Surrogate-model predictions

ML-predicted r²SCAN+rVV10 gives an Y2C3(100) (I-43d)/PrMg(100) (Pm-3m) stack a work of interfacial separation of 2.07 J/m2.
ML-predicted r²SCAN+rVV10 gives a MoP(0001) (P-6m2)/OsAl2(001) (I4/mmm) stack (remark: this method failed a lab check: work of separation) a work of interfacial separation of 4.32 J/m2.